# ML estimates for known or invented materials

hexagonal Na3P(0001) grown on cubic ScAs(100)
functional: ML-r2SCAN+rVV10
remark: this method failed a lab check
interfacial work of separation: 0.53 J/m²

cubic Mg2Si(111) grown on tetragonal BaO2(001)
functional: ML-r2SCAN+rVV10
remark: this method failed a lab check
interfacial work of separation: 1.46 J/m²